{"formula": "Zr6Te5", "sg": "C2/m, monoclinic", "case": "(201)-oriented surface", "xc": "ML-r2SCAN", "work function φ [eV]": 3.50}
{"formula": "Na2Cr3Te2Se4", "sg": "C2/m, monoclinic", "case": "(010)-oriented surface", "xc": "ML-r²SCAN+D4", "work function φ [eV]": 4.81}
{"formula": "NbCFe4", "sg": "P6_3mc, hexagonal", "case": "(21-30)-oriented surface", "xc": "ML-PBEsol", "work function φ [eV]": 4.24}
{"formula": "TiHg2Ga", "sg": "P4/mmm", "case": "(110) surface", "xc": "ML-r2SCAN", "work function φ [eV]": 4.22}
{"formula": "VAl2", "sg": "P-3m1, trigonal", "case": "(10-11)-oriented surface", "xc": "ML-r2SCAN", "work function φ [eV]": 4.31}
{"formula": "SrRh2Co2", "sg": "P4/nmm, tetragonal", "case": "(103)-oriented surface", "xc": "ML-r2SCAN", "work function φ [eV]": 3.49}
{"formula": "TiAs2", "sg": "C2/m", "case": "(11-3) surface", "xc": "ML-r²SCAN+rVV10", "work function φ [eV]": 4.82}
{"formula": "Y4GaN2S", "sg": "P-6m2", "case": "(10-12) surface", "xc": "ML-r2SCAN", "work function φ [eV]": 2.78}
{"formula": "TiNbNi2", "sg": "Fm-3m, cubic", "case": "(331)-oriented surface", "xc": "ML-PBEsol", "work function φ [eV]": 4.10}
{"formula": "Zr2Pd5Pt", "sg": "Cmc2_1, orthorhombic", "case": "(100)-oriented surface", "xc": "ML-r2SCAN", "work function φ [eV]": 4.54}
{"formula": "Ti5Sn3Si", "sg": "P6_3/mcm, hexagonal", "case": "(11-22)-oriented surface", "xc": "ML-r2SCAN", "work function φ [eV]": 4.14}
{"formula": "ZrRh", "sg": "Pnma, orthorhombic", "case": "(001)-oriented surface", "xc": "ML-PBEsol", "work function φ [eV]": 3.93}
{"formula": "TcPt7As2", "sg": "P6/mmm, hexagonal", "case": "(10-10)-oriented surface", "xc": "ML-r2SCAN", "work function φ [eV]": 5.20}
{"formula": "La3NiIr2", "sg": "Pnma, orthorhombic", "case": "(100)-oriented surface", "xc": "ML-r2SCAN", "work function φ [eV]": 2.69}
{"formula": "Zr2IrAl3", "sg": "R-3m", "case": "(21-31) surface", "xc": "ML-r²SCAN+rVV10", "work function φ [eV]": 3.93}
{"formula": "LaCoAl2", "sg": "Cmcm, orthorhombic", "case": "(010)-oriented surface", "xc": "ML-r2SCAN", "work function φ [eV]": 2.32}